Rough figures, taken from calculations and perturbed at random

Calculations on Mg on Ga's site next to interstitial Li in hexagonal GaN with approximate HSE06 yield a binding energy with the Fermi level at the conduction band's bottom of 0.42 eV.
Calculations on Si on Hf's site next to a vacancy of O in ferroelectric orthorhombic HfO2 with approximate HSE06 yield a binding energy associated with Si_Hf(-2) + v_O(0) → Si_Hf–v_O(-2) of 0.65 eV.